# Properties predicted by machine learning for possibly hypothetical materials

With ML-r²SCAN+rVV10, we obtain for Na2CrSe2 (Ibam) a mean electron mass of 2.8 m_e.